{"compound": "trigonal TlFeW2O8", "space_group": "P-31m", "method": "ML-r²SCAN+U+rVV10", "maximum local magnetic moment [μ_B]": 4.1}